At the ML-r2SCAN level, BaMg₂Zn₆ [Immm] shows an ωp of 4.95 eV.